Machine-learning estimates:

- LiO(10-10)/CsICl2(01-12) interface, lattice match 2: ML-r2SCAN+rVV10 with HSE06 band edges valence band discontinuity ΔEv (positive if higher in the film) 1.62 eV
- SrO2(001)/Zn2PN3(100) interface: ML-r2SCAN+rVV10 with HSE06 band edges valence band discontinuity ΔEv (positive if higher in the film) -1.03 eV